| Crystal | Symmetry | Functional | Vibrational Helmholtz free energy at 200 K [meV atom⁻¹] |
|---|---|---|---|
| TaTiTeSeSn₂ | C2 | ML-r²SCAN+rVV10 | -2.6 |
| MnAs₄ | P6mm | ML-r2SCAN meta-GGA | 5.0 |
| Au4Al23 | P63/mmc | ML-r2SCAN meta-GGA | 18.5 |
| BiGaO₃ | R3c | ML-r²SCAN+U | 42.4 |
| NiCrGeF | P4/nmm | ML-r2SCAN meta-GGA | 18.7 |
| LaAlCO | Cmmm | ML-r2SCAN meta-GGA | 53.8 |
| Mg₂Po₃O₈ | P6₃mc | ML-r²SCAN+U | 46.3 |
| Ba₅Pt₂O₉ | P321 | ML-r2SCAN meta-GGA | 31.4 |